| Formula | Space group | Case | Method | Surface formation energy [J m-2] |
|---|---|---|---|---|
| BaSrIn2Se5 | Cmcm | (150) surface | ML-r2SCAN | 0.42 |
| tetragonal ErTaCu₆ | P4/mmm | (210)-oriented surface | ML-r2SCAN | 1.67 |
| Mg4As2O | I4/mmm | (001) surface | ML-r2SCAN+rVV10 | 0.79 |
| monoclinic Li₂Er₂Mg₂Cd | C2/m | (111)-oriented surface | ML-r2SCAN+rVV10 | 1.05 |
| Sr3CdO | Pm-3m | (211) surface | ML-r2SCAN | 0.56 |
| rhombohedral NaZnBi₆ | R3̄ | (022̄1)-oriented surface | ML-r2SCAN | 0.28 |
| HfPt12Pb3 | P4/mmm | (001) surface | ML-r2SCAN | 1.15 |
| Na3BeZn2P3 | Cmcm | (041) surface | ML-r2SCAN | 0.58 |